{"compound": "amorphous Cu58Ti17Si15Nb10", "method": "ML-r²SCAN", "remark": "a learned potential made the glass; the modulus is about 15% above a fully relaxed glass's", "modulus of elasticity in tension [GPa]": 120}
{"compound": "glassy H-C-Si-O (26 at.% C, 21 at.% Si and 5 at.% O, balance H, 2.284 g/cm3)", "method": "ML-r2SCAN+rVV10", "remark": "a learned potential made the glass", "modulus of elasticity in tension [GPa]": 131}
{"compound": "glassy niobium silicon oxide (Nb0.73Si0.27O2.365)", "method": "ML-r2SCAN+rVV10", "remark": "a learned potential made the glass", "modulus of elasticity in tension [GPa]": 61}
{"compound": "glassy H-C-Al (36 at.% C and 16 at.% Al, balance H, 1.668 g/cm3)", "method": "ML-r2SCAN+rVV10", "remark": "a learned potential made the glass", "modulus of elasticity in tension [GPa]": 68}
{"compound": "glassy tantalum germanium titanium oxide (Ta0.55Ge0.27Ti0.18O2.275)", "method": "ML-r2SCAN+rVV10", "remark": "a learned potential made the glass", "modulus of elasticity in tension [GPa]": 84}
{"compound": "amorphous La75Nb15Si10 oxide", "method": "ML-r2SCAN+rVV10", "remark": "a learned potential made the glass", "modulus of elasticity in tension [GPa]": 80}
{"compound": "glassy Te-Al (32 at.% Al, balance Te)", "method": "ML-r2SCAN+rVV10", "remark": "a learned potential made the glass", "modulus of elasticity in tension [GPa]": 25}
{"compound": "glassy SiMgON (29.6 at.% Si, 7.4 at.% Mg, 56.1 at.% O and 6.9 at.% N)", "method": "ML-r2SCAN+rVV10", "remark": "a learned potential made the glass", "modulus of elasticity in tension [GPa]": 90}
{"compound": "glassy B-Ti-Ta-W (34 at.% Ti, 16 at.% Ta and 7 at.% W, balance B)", "method": "ML-r²SCAN", "remark": "a learned potential made the glass; the modulus is about 15% above a fully relaxed glass's", "modulus of elasticity in tension [GPa]": 233}
{"compound": "amorphous Mg51Fe25Si24 oxide", "method": "ML-r2SCAN+rVV10", "remark": "a learned potential made the glass", "modulus of elasticity in tension [GPa]": 105}
{"compound": "glassy Ni-B-P (38 at.% B and 9 at.% P, balance Ni)", "method": "ML-r²SCAN", "remark": "a learned potential made the glass; the modulus is about 15% above a fully relaxed glass's", "modulus of elasticity in tension [GPa]": 166}
{"compound": "glassy aluminum zirconium tantalum oxide (Al0.62Zr0.22Ta0.16O1.77)", "method": "ML-r2SCAN+rVV10", "remark": "a learned potential made the glass", "modulus of elasticity in tension [GPa]": 141}
{"compound": "melt-quenched amorphous Fe-Zr-Si (19 at.% Zr and 10 at.% Si, balance Fe)", "method": "ML-r²SCAN", "remark": "a learned potential made the glass; the modulus is about 15% above a fully relaxed glass's", "modulus of elasticity in tension [GPa]": 128}
{"compound": "glassy SiSrAlON (25.8 at.% Si, 7.1 at.% Sr, 6.7 at.% Al, 43.5 at.% O and 16.9 at.% N)", "method": "ML-r2SCAN+rVV10", "remark": "a learned potential made the glass", "modulus of elasticity in tension [GPa]": 102}
{"compound": "glassy Si-B-Al-O (cation ratio Si:B:Al = 81:11:8)", "method": "ML-r2SCAN+rVV10", "remark": "a learned potential made the glass", "modulus of elasticity in tension [GPa]": 63}
{"compound": "glassy S-Sn-Ge (19 at.% Sn and 13 at.% Ge, balance S)", "method": "ML-r2SCAN+rVV10", "remark": "a learned potential made the glass", "modulus of elasticity in tension [GPa]": 21}
{"compound": "38.5SiO2-36.3GeO2-9.9La2O3-15.4TeO2 glass (mol%)", "method": "ML-r2SCAN+rVV10", "remark": "a learned potential made the glass", "modulus of elasticity in tension [GPa]": 60}
{"compound": "amorphous Zr53Sc35Ta12 oxide", "method": "ML-r2SCAN+rVV10", "remark": "a learned potential made the glass", "modulus of elasticity in tension [GPa]": 135}
{"compound": "melt-quenched amorphous Co-Zr-Si (34 at.% Zr and 11 at.% Si, balance Co)", "method": "ML-r²SCAN", "remark": "a learned potential made the glass; the modulus is about 15% above a fully relaxed glass's", "modulus of elasticity in tension [GPa]": 125}
{"compound": "glassy Ge-N (24 at.% N, balance Ge, 2.488 g/cm3)", "method": "ML-r2SCAN+rVV10", "remark": "a learned potential made the glass", "modulus of elasticity in tension [GPa]": 116}
{"compound": "glassy S-Se-Ge-In (27 at.% Se, 25 at.% Ge and 19 at.% In, balance S)", "method": "ML-r2SCAN+rVV10", "remark": "a learned potential made the glass", "modulus of elasticity in tension [GPa]": 33}
{"compound": "melt-quenched amorphous W-Si-Zr (26 at.% Si and 23 at.% Zr, balance W)", "method": "ML-r²SCAN", "remark": "a learned potential made the glass; the modulus is about 15% above a fully relaxed glass's", "modulus of elasticity in tension [GPa]": 184}
{"compound": "melt-quenched amorphous Ni-Ta (47 at.% Ta, balance Ni)", "method": "ML-r²SCAN", "remark": "a learned potential made the glass; the modulus is about 15% above a fully relaxed glass's", "modulus of elasticity in tension [GPa]": 149}
{"compound": "glassy hafnium gallium tungsten oxide (Hf0.49Ga0.36W0.15O1.97)", "method": "ML-r2SCAN+rVV10", "remark": "a learned potential made the glass", "modulus of elasticity in tension [GPa]": 103}